Surrogate-model predictions (not first-principles results).

Compound & Functional & Remark & Formation energy [eV/atom] \\
\hline
glassy Ge$_{0.15}$As$_{0.23}$Te$_{0.62}$ & ML-r²SCAN+D3 & a learned potential made the glass & 0.10 \\